MnSn7O16 (Immm, #71) / ML-r2SCAN+U (remark: without LO-TO splitting) / top zone-centre optical mode: 784 1/cm
Mg2HfTe4 (C2, #5) / ML-r2SCAN (remark: without LO-TO splitting) / top zone-centre optical mode: 256 1/cm
NaScBr4 (Pbcn, #60) / ML-r2SCAN+rVV10 (remark: without LO-TO splitting) / top zone-centre optical mode: 285 1/cm
PbMg4Ti5O16 (Cm, #8) / ML-r2SCAN (remark: without LO-TO splitting) / top zone-centre optical mode: 763 1/cm
Rb4SrPu3O12 (Im-3m, #229) / ML-r2SCAN+U (remark: without LO-TO splitting) / top zone-centre optical mode: 706 1/cm
Mn2GaCr3Te8 (R-3m, #166) / ML-r2SCAN+rVV10 (remark: without LO-TO splitting) / top zone-centre optical mode: 242 1/cm
BaMgP2O7 (R-3, #148) / ML-r2SCAN (remark: without LO-TO splitting) / top zone-centre optical mode: 1168 1/cm
AcTiTaO6 (C2, #5) / ML-HSE06 (remark: without LO-TO splitting) / top zone-centre optical mode: 780 1/cm
CsGaTe2 (I4/mcm, #140) / ML-r2SCAN+rVV10 (remark: without LO-TO splitting) / top zone-centre optical mode: 221 1/cm
ordered LiZn1.5Hg1.5BiSe5 (P-1, #2) / ML-r2SCAN (remark: without LO-TO splitting) / top zone-centre optical mode: 324 1/cm
Ag2ZnSnSeS3 (P1) / ML-r2SCAN (remark: without LO-TO splitting) / top zone-centre optical mode: 335 1/cm
Ba2ScInSe5 (Cmc21, #36) / ML-r2SCAN+rVV10 (remark: without LO-TO splitting) / top zone-centre optical mode: 281 1/cm
Sr2Sn (Cmce, #64) / ML-r2SCAN (remark: without LO-TO splitting) / top zone-centre optical mode: 137 1/cm
ZrNiCuAl (P-3m1) / ML-r2SCAN (remark: without LO-TO splitting) / top zone-centre optical mode: 331 1/cm
Mg2Al3 (C222, #21) / ML-r2SCAN (remark: without LO-TO splitting) / top zone-centre optical mode: 340 1/cm
Cs2ErCrO4 (I-4, #82) / ML-PBE0 (remark: without LO-TO splitting) / top zone-centre optical mode: 733 1/cm